Surrogate-model predictions

crystal & space group & case & functional & binding energy (positive if they attract) (Fermi level at mid-gap) [eV] \\
\hline
monoclinic hafnium(IV) oxide & #14 & $\mathrm{Lu_{Hf}}$–$\mathrm{O_{i}}$ complex & ML-estimated HSE06 & -0.13 \\